Neural-network predictions for possibly hypothetical materials.

Pd$_{2}$CaY$_{2}$ (P4/mbm) / ML-r²SCAN, from the Fermi surface / average plasma frequency 2.99 eV
HfAg$_{2}$CaO$_{4}$ (P2/c), at 300 K / ML-DFT-r2SCAN / lattice thermal conductivity without isotope scattering 7.0 W/m·K
InMg$_{3}$Ca$_{4}$ (R$\bar{3}$m), (10$\bar{1}$1) facet / ML-DFT-r2SCAN / E$_{ads}$(N) from r2SCAN -1.26 eV
FeCdZnSbO$_{6}$ (C2/m) / ML-DFT-r2SCAN / static ε$_{r}$ 15.0
Pb(001)/BeAl$_{2}$O$_{4}$(100) stack / ML-r²SCAN+rVV10 with HSE06 band edges / Schottky barrier height for electrons 4.98 eV
amorphous GeTeSeS (atomic ratio Ge:Te:Se:S = 58:16:18:8) / ML-r²SCAN+rVV10 (remark: a learned potential made the glass) / Young's modulus (Y) 38.3 GPa
TaScLaNaO$_{6}$ (Pc) / ML-DFT-r2SCAN / static ε$_{r}$ 34.1
Mo$_{24}$K$_{6}$Se$_{31}$ (P6/mmm) / ML-DFT-r2SCAN / rigidity modulus 14.6 GPa
a-SiO$_{2}$/a-HfO$_{2}$ interface with Pm–Ti oxide interlayer (cation ratio 75:25) / ML-DFT-r2SCAN (remark: a learned potential made the glass; this method failed a lab check; the HfO2 is largely crystalline) / threshold voltage shift -0.407 V
NaRb$_{2}$AsS$_{4}$ (C2/m) / ML-r²SCAN+rVV10 / formation energy -1.01 eV per atom
CdS(0001)–TaPt$_{3}$ interface / ML-DFT-r2SCAN / interfacial energy 1.24 J/m^2
AlCaNaH$_{6}$ (P$\bar{3}$1c) / ML-DFT-r2SCAN / hole effective mass m$_{h}$* 1.29 mₑ
NbFeCa$_{2}$O$_{6}$ (P2$_{1}$/c) / ML-DFT-HSE06 / optical dielectric constant 4.76
hexagonal Ru$_{7}$B$_{3}$(0001)/rhombohedral MgAl$_{2}$Se$_{4}$(0001) interface / ML-r²SCAN+rVV10 (remark: this method failed a lab check) / W$_{sep}$ 1.14 J/m^2
amorphous CrGaTeSe (atomic ratio Cr:Ga:Te:Se = 41:34:16:9) / ML-DFT-HSE06 (remark: a learned potential made the glass) / estimated bandgap energy with band tails omitted 2.25 eV
Ni2Pt6Ag (P-6m2) / ML-DFT-r2SCAN / Drude plasma frequency 5.46 eV
tetragonal EuFe2P2 (I4/mmm), Fe interstitial migration, path: the easiest / ML-r²SCAN on a learned potential's paths / migration energy barrier 0.81 eV
BeCd$_{4}$Se$_{5}$ (I$\bar{4}$) / ML-DFT-HSE06 / optical dielectric constant 6.03
Fd-3m ZnAl2O4(100) on P-3m1 HfS2(0001) / ML-r²SCAN+rVV10 with HSE06 band edges / valence band offset of ZnAl$_{2}$O$_{4}$ with respect to HfS$_{2}$ -2.73 eV
Rb3CoTeAuS2 (Cmme) / ML-r²SCAN+rVV10 / hole effective mass m$_{h}$* 2.78 mₑ
K2TcI2Cl4 (C2/m) / ML-r²SCAN+rVV10 / CBM effective mass 5.5 mₑ
AlAs$_{0.6875}$P$_{0.3125}$/In$_{0.25}$Al$_{0.125}$Ga$_{0.625}$As heterojunction, strained to GaAs (110) / ML-HSE06 + SOC (remark: this method failed a lab check) / valence band offset of AlAs$_{0.6875}$P$_{0.3125}$ with respect to In$_{0.25}$Al$_{0.125}$Ga$_{0.625}$As -0.74 eV
amorphous Al53Ti40Ag7 oxide / ML-r²SCAN+rVV10 (remark: a learned potential made the glass) / Young's modulus (Y) 135 GPa
La6Mn2Zn4Fe3 (Amm2) / ML-DFT-r2SCAN / Drude plasma frequency 1.76 eV